ML estimates for possibly hypothetical materials (not simulated directly)

- ZnCr₄Te₈ [R-3m, No. 166]: ML-r²SCAN+rVV10 imaginary part of the interband dielectric function at 0.75 eV 18.5
- Sc₄Al₃In₃Ga₆ [Pmmm, No. 47]: ML-r2SCAN imaginary part of the interband dielectric function at 0.75 eV 46.6
- Ba₆GeP₂ [P4/mbm, No. 127]: ML-r2SCAN imaginary part of the interband dielectric function at 0.75 eV 6.7
- Ni₈P [I4/mmm, No. 139]: ML-r2SCAN imaginary part of the interband dielectric function at 0.75 eV 69